crystal & space group & system & functional & remark & result \\
\hline
Ca12MnV7O32 & P1 & - & ML-r²SCAN & without LO-TO splitting & highest phonon wavenumber at q = 0 (without LO–TO splitting) 937 1/cm \\
rhombohedral Mn-Ni-Sn compound Mn$_2$NiSn$_4$ & R-3m & - & ML-r²SCAN & - & modulus of elasticity in shear 40.8 GPa \\
LuSi2C2N & Cmc21 & (310) surface & ML-r2SCAN+rVV10 & - & ionization potential 4.58 eV \\
monolayer GaS on ZrN(100) & - & - & ML-r2SCAN+rVV10 with HSE06 band edges & this method failed a lab check & E$_c$ − E$_F$ at the interface 0.43 eV \\
PtTiTe4 & P-3m1 & (0001) surface & ML-r²SCAN & - & work function 4.82 eV \\
interface of Bi$_{0.5}$La$_{0.5}$InO$_3$ with YLu$_{0.5}$Al$_{0.5}$O$_3$ on SrTiO$_3$(001) & - & - & an ML model of a dielectric-dependent hybrid + spin-orbit coupling & this method failed a lab check & electron barrier from La$_{0.5}$Bi$_{0.5}$InO$_3$ into YAl$_{0.5}$Lu$_{0.5}$O$_3$ 2.27 eV \\
Cd(0001) on ZnTiO3(0001) (ilmenite structure) & - & - & ML-r2SCAN+rVV10 & this method failed a lab check & work of separation W$_{sep}$ 0.79 J/m2 \\
cubic Ca-La-Ir-Rh compound Ca$_6$La$_3$IrRh$_4$ & I-43d & - & ML-r²SCAN & - & ΔE$_f$ -0.47 eV atom⁻¹ \\
interface of KTaO$_3$ with BiIn$_{0.25}$Sc$_{0.75}$O$_3$ on BiSc$_{0.75}$In$_{0.25}$O$_3$(001) & - & - & an ML model of a dielectric-dependent hybrid + spin-orbit coupling & this method failed a lab check & hole barrier from KTaO$_3$ into BiSc$_{0.75}$In$_{0.25}$O$_3$ -0.75 eV \\
glassy Ta$_{15.8}$Si$_{10.6}$La$_{10.3}$O$_{38}$N$_{25.3}$ & - & - & ML-HSE06 & a learned potential made the glass & estimated bandgap with tail states 3.59 eV \\
glassy gallium-tellurium-selenium (23 at.% Ga, 52 at.% Te and 25 at.% Se) & - & - & ML-r2SCAN+D3 & a learned potential made the glass & E$_{form}$ -0.19 eV atom⁻¹ \\
monoclinic La$_2$Cu$_2$O$_5$ (lanthanum copper oxide) & Cc & V$_{O}$ (q = 0) defect, under oxygen-rich conditions & ML-r²SCAN & - & formation energy 2.27 eV \\
Pm-3m CsBr(110) on F-43m ZnS(110), fit 2 & - & - & ML-r2SCAN+rVV10 & this method failed a lab check & work of separation W$_{sep}$ 0.29 J/m2 \\
glassy germanium-arsenic-antimony-selenium (14 at.% Ge, 6 at.% As, 8 at.% Sb and 72 at.% Se) & - & - & ML-r2SCAN+D3 & a learned potential made the glass & E$_{form}$ -0.10 eV atom⁻¹ \\
trigonal HfS$_2$ (0001)/cubic Ge (100) heterojunction & - & - & ML-r2SCAN+rVV10 with HSE06 band edges & - & hole barrier from HfS$_2$ into Ge -1.44 eV \\
orthorhombic Ti$_5$Si$_2$S$_2$ & Cmce & (001)-oriented surface & ML-r²SCAN & - & work function 3.59 eV \\
BaGeS3 & Pnma & (001) surface & ML-r²SCAN & - & surface energy γ 0.30 J/m2 \\
rhombohedral Be$_3$ScN$_3$ (beryllium scandium nitride) & R-3m & - & ML-r²SCAN & - & effective mass of electrons 0.60 mₑ \\
orthorhombic LaOS & Cmce & In$_{O}$ defect & ML-r2SCAN with HSE06 band edges & further charges may be stable & acceptor level (0/−) above E$_v$ 1.01 eV \\
In0.1875Al0.8125P/Al0.125Ga0.875As0.6875Sb0.3125 on Al0.125Ga0.875As(001) & - & - & ML-HSE06 + spin-orbit coupling & this method failed a lab check & electron barrier from In$_{0.1875}$Al$_{0.8125}$P into Al$_{0.125}$Ga$_{0.875}$As$_{0.6875}$Sb$_{0.3125}$ 0.33 eV \\
YS/ZnO (0001) interface & - & - & ML-r2SCAN with HSE06 band edges & this method failed a lab check & E$_c$ − E$_F$ at the interface -0.19 eV \\
cubic BaTaO$_3$ (barium tantalum oxide) & Pm-3m & (100)-oriented surface & ML-RPBE & - & ΔE$_{ads}$(OH) at the RPBE level -1.95 eV \\
Bi2S3 & P6322 & (21-30) surface & ML-r2SCAN+rVV10 & - & surface energy γ 0.39 J/m2 \\
HoBiC & P42/mmc & - & ML-r²SCAN & - & bulk modulus B$_0$ 72 GPa \\